{"formula": "a-Ge49As13Sb10Se28 (at.%)", "xc": "ML-r2SCAN+rVV10", "remark": "a learned potential made the glass", "energy of formation ΔE_f [eV atom⁻¹]": 0.00}